Surrogate-model predictions for possibly hypothetical materials:

| crystal | space group | case | theory | result |
|---|---|---|---|---|
| LaSc2Ru9 | R-3m, no. 166 | (0001) surface | an ML model of the study of adsorption in HSE06+D4 (starting from r2SCAN's structures) | adsorption energy of COOH by HSE06+D4 -2.4 eV |
| Dy2OsB6 | Pbam | (010) surface | ML-BEEF-vdW, on RPBE's structures | adsorption energy of O by BEEF-vdW -2.3 eV |
| AlSb | F-43m | (331) surface | ML-r2SCAN | adsorption energy of CO by r2SCAN -0.7 eV |
| Ti7WN8 | Fm-3m, no. 225 | (100) surface | ML-RPBE | adsorption energy of Cl by RPBE -1.6 eV |
| Zr2RhGe2 | C2/m, no. 12 | (20-1) surface | ML-r2SCAN | adsorption energy of H by r2SCAN -0.4 eV |
| Ni3Pt | Pm-3m, no. 221 | (111) surface | ML-RPBE | adsorption energy of O by RPBE 0.4 eV |
| U3TcAl2 | P4/mmm, no. 123 | (210) surface | an ML model of the study of adsorption in HSE06+D4 (starting from r2SCAN's structures) | adsorption energy of H by HSE06+D4 -0.8 eV |
| Sc2Cu7 | R-3m, no. 166 | (10-11) surface | ML-RPBE | adsorption energy of CO by RPBE -1.2 eV |
| Ba6PdAu2 | P2_1/c, no. 14 | (100) surface | ML-RPBE | adsorption energy of H by RPBE -0.5 eV |
| InTe3Mo2Pd | Imm2, no. 44 | (001) surface | an ML model of the study of adsorption in HSE06+D4 (starting from r2SCAN's structures) | adsorption energy of CO by HSE06+D4 -0.8 eV |
| Cu7Sn | Fm-3m, no. 225 | (331) surface | an ML model of the study of adsorption in HSE06 (starting from r2SCAN's structures) | adsorption energy of O by HSE06 0.8 eV |
| Dy15Zr21B3S20 | Imm2, no. 44 | (010) surface | an ML model of the study of adsorption in HSE06 (starting from r2SCAN's structures) | adsorption energy of H by HSE06 -1.1 eV |